Surrogate-model predictions

Crystal, Symmetry, System, Theory, Remark, Result
α-Al2O3, -, substitutional In on the Al site and C substituting for O on neighbouring sites, ML-HSE06, -, equilibrium binding energy at the conduction band's bottom 0.07 eV
monoclinic HfO2, -, interstitial H atom directly beside Mo occupying one Hf site, ML-HSE06, -, "energy lowering upon pairing, Mo_Hf(0) + H_i(-1) → Mo_Hf–H_i(-1) 0.17 eV"
diamond-cubic Ge, -, Cl_Ge-Zn_Ge complex, ML-HSE06, shallow levels aren't counted, 0/-1 thermodynamic level (from VBM) 0.67 eV
monoclinic ZrO2, -, Ca on Zr's site next to Li on Zr's site, ML-HSE06, -, binding energy (positive if they attract) (Ca_Zr(0) + Li_Zr(0) → Ca_Zr–Li_Zr(0)) 1.22 eV
zinc-blende InP, F-43m, La on In's site next to a vacancy of In, ML-estimated HSE06, -, defect-pair binding energy for La_In(0) + v_In(-1) → La_In–v_In(-1) 0.47 eV
GaAs, -, "interstitial Hf carrying total charge +1, zinc-blende", estimated r2SCAN, -, kinetic barrier to long-range diffusion 2.01 eV
quartz (SiO2), P3221, substitutional S on the O sublattice next to a F atom at an interstitial site, ML-predicted HSE06, -, energy released by the reaction S_O(0) + F_i(0) → S_O–F_i(0) 1.96 eV
InGaZnO4, P2/m, "Be on Ga's site next to Si on Zn's site, an ordered alloy", ML-estimated HSE06, -, pair binding energy at total charge +2 0.17 eV
ZrSiO4, I41/amd, Se on O's site next to Zn on Si's site, surrogate HSE06, shallow levels aren't counted, transition level above valence band (-1/-2) 2.78 eV
quartz-type GeO2, -, diffusing Ag interstitials carrying total charge 0, ML-predicted r2SCAN, -, migration enthalpy 0.2 eV
"Hf0.5Zr0.5O2 in hafnia's polar orthorhombic form, with Hf and Zr in alternate (001) planes", -, interstitial F next to interstitial N, ML-predicted HSE06, shallow levels aren't counted, ε(+3/+2) measured down from the conduction band edge 4.66 eV
ZnTe, F-43m, nearest-neighbor pair of In on the Zn site and a Be_Zn substitution, estimated HSE06, -, binding energy (positive if they attract) (Be_Zn(0) + In_Zn(+1) → Be_Zn–In_Zn(+1)) 0.1 eV
bixbyite Y2O3, -, nearest-neighbor pair of a Si_O substitution and P on the O site, ML-predicted HSE06, shallow levels aren't counted, "+3/+1 level, VBM-referenced 2.92 eV"
cubic Sc2O3, Ia-3, Li atom at an interstitial site beside C replacing an O atom, ML-predicted HSE06, -, binding energy for all-neutral constituents 2.93 eV
hexagonal La2O3, -, nearest-neighbor pair of a vacant La site and B in place of one La atom, estimated HSE06, -, complex binding energy with E_F at the conduction band's bottom -0.44 eV
2H-MoS2, P63/mmc, Sb substituting for Mo beside Al substituting for Mo, ML-estimated HSE06, -, fixed-charge binding energy for Al_Mo(-1) + Sb_Mo(-1) → Al_Mo–Sb_Mo(-2) -0.27 eV
GaN, P63mc, "migration of interstitial Mn, wurtzite, charge +3", ML-estimated r2SCAN, -, energy barrier for diffusion (excluding formation) 1.28 eV
wurtzite BeO, -, N on O's site next to interstitial C, ML-estimated HSE06, -, binding energy (positive if they attract) (N_O(-1) + C_i(0) → N_O–C_i(-1)) 1.18 eV
zircon-type HfSiO4, -, one Mo atom in place of a host Hf atom paired with La at a site normally held by Hf at nearest-neighbour distance, estimated HSE06, shallow levels aren't counted, ε(-2/-3) − E_V 6.64 eV
silicon, -, Cl interstitial next to a Fe interstitial, ML-HSE06, -, energy gain upon Cl_i(+1) + Fe_i(+1) → Cl_i–Fe_i(+2) 0.01 eV
3C-SiC, -, complex of aluminum on the silicon site and interstitial oxygen, ML-estimated HSE06, -, pair binding energy at total charge -1 0.09 eV
rhombohedral LaAlO3, -, Na on Al's site next to a vacancy of Al, estimated HSE06, shallow levels aren't counted, transition level below conduction band (-1/-3) 3.96 eV
wurtzite ZnO, -, indium on the zinc site paired with substitutional niobium on the zinc sublattice, ML-estimated HSE06, shallow levels aren't counted, transition level above valence band (+3/+2) 1.56 eV
cubic GaP, -, N_P substitutional defect directly beside Li at an interstitial site, estimated HSE06, shallow levels aren't counted, (+1/-1) level measured from the valence band maximum 2.13 eV